Estimates, from a fitted model

# ML-estimated band-gap energy [eV]; ML-estimated average volume per atom [Å³/atom]; ML-estimated dielectric constant
CsPbBr1.54Cl1.46 2.58 37 24.9
Ag2HfF2(SeO3)2 3.20 14.1 13.9
Sr4Te6As2O21 3.84 15.8 12.0
Y0.03Gd0.97FeO3 2.18 11.5 29.6
K6HoB3O9 (space group P2_1/c) 4.97 15.7 8.0
ZrMnN2 1.49 11.4 29.6
Sr9Cu2Ge4S18 2.60 24 10.8
Cu3Se0.0396IO0.3564 1.77 18.7 10.2
Na1.5Ag0.5Se 2.41 26 8.3
Cd0.05In0.93Te0.07As0.95 0.56 28 15.4
CsYHg0.8Cd0.2Se3 (space group Cmcm) 2.44 31 13.4
Ir0.8Sr0.2S2 (space group Pnma) 1.15 17.5 15.0
FeAs1.15Se0.85 0.30 16.0 30.4
Cs0.75Tl0.25I (space group Pm-3m) 4.17 48 7.7
Ca3Mn1.61Ni0.39O6 (space group R-3c) 1.89 11.8 14.2
Y2CoBiO6 1.76 13.2 20.0
NaBi3Se0.25S4.75 0.81 25 86
BaGa2Te4 1.41 35 11.2
HoH3(CO2)3 (space group R3m) 5.45 9.9 7.1
K3TlSn3Se8 1.83 31 12.1
Rb2CdI4 3.58 46 6.1
Rb2Ni3Sn2Se8 0.84 26 12.3
Ni3NaGe2O6 2.57 11.3 9.3
Mg0.525Cd0.225In2.1Ag0.2Te4 0.92 34 13.4
LiNa2As 1.29 22 12.7
SiRe2O6 0.91 10.2 16.0
Cd4As2H3 1.13 17.9 22.2
CsZnInSe3 2.53 31 9.0
RbDy(SeO4)2 4.69 15.7 8.4
SnSe0.8S0.2 0.90 26 33.7
Sm0.147Ce0.833FeO3 1.74 12.1 29.2
CuGaS0.39Se1.61 (space group C2) 1.82 21 10.5